Predictions of a model fitted to DFT for possibly hypothetical materials.

## MgGaCrS₄ (P1)
ML-r2SCAN+rVV10 results
isotopically pure average lattice thermal conductivity at 300 K (r2SCAN, BTE): 7.8 W m⁻¹ K⁻¹